* hexagonal ScAsO3 (P-6, hexagonal): ML-r²SCAN electronic permittivity 3.71
* orthorhombic Mg4CuMo3O14 (Ibam, orthorhombic): ML-r2SCAN+U and HSE06 electronic permittivity 3.33
* rhombohedral Mg3O2S (R3c, rhombohedral): ML-r²SCAN electronic permittivity by r2SCAN 3.60
* Li2Mn3NiO10 (P4/mmm): ML-HSE06, on the structure from r2SCANh electronic permittivity in HSE06 6.60